Estimated by a model fitted to DFT

| crystal | method | remark | work of separation [J/m²] |
|---|---|---|---|
| hcp Tl (10-10) on a hexagonal GaN (11-20) substrate | ML-predicted r2SCAN+rVV10 | this method failed a lab check: work of separation | 0.91 |
| cubic C (111) on a trigonal CaSb2O6 (11-20) substrate | ML-predicted r2SCAN+rVV10 | - | 3.94 |
| cubic V3Sb (110) on a cubic Rb2S (111) substrate | ML-predicted r2SCAN+rVV10 | this method failed a lab check: work of separation | 0.92 |
| cubic BaNbO3 (100) on a monoclinic TiO (201) substrate | ML-predicted r2SCAN+rVV10 | - | 2.78 |
| BaO (110) covered by Rh (111) | ML-predicted r2SCAN+rVV10 | this method failed a lab check: a work of adhesion's change between two substrates | 1.52 |
| cubic TmAu (100) on a hexagonal Ti (0001) substrate | ML-predicted r2SCAN+rVV10 | - | 3.5 |
| orthorhombic antiperovskite Ba3GeO (010) on a tetragonal Sr2ZnN2 (001) substrate | ML-predicted r2SCAN+rVV10 | - | 0.78 |
| MAX-phase Ti2GaN (0001) on a rhombohedral CdCl2 (0001) substrate | ML-predicted r2SCAN+rVV10 | this method failed a lab check: work of separation | 1.89 |
| CsCl-type YbIn (100) on a hexagonal Pd2Ge (11-21) substrate | ML-predicted r2SCAN+rVV10 | - | 2.57 |
| cubic Rb2O (111) on a perovskite CaSnO3 (010) substrate | ML-predicted r2SCAN+rVV10 | - | 0.7 |
| cubic Nb3Pt (100) on a B2 HoMg (100) substrate | ML-predicted r2SCAN+rVV10 | - | 3.47 |
| P6/mmm ThNi2(10-10) on Fm-3m ScAs(100) | ML-predicted r2SCAN+rVV10 | - | 2.75 |
| tetragonal MnAl (001) on a tetragonal LaCuOS (001) substrate | ML-predicted r2SCAN+rVV10 | this method failed a lab check: work of separation | 2.35 |
| Pbcn Mo2C(101) on R-3m KErS2(0001) | ML-predicted r2SCAN+rVV10 | this method failed a lab check: work of separation | 0.57 |
| hexagonal YGa2 (10-11) on a fcc Ag (110) substrate | ML-predicted r2SCAN+rVV10 | - | 2.13 |
| orthorhombic Si2N2O (110) on an orthorhombic Ca2Ge (001) substrate | ML-predicted r2SCAN+rVV10 | - | 2.01 |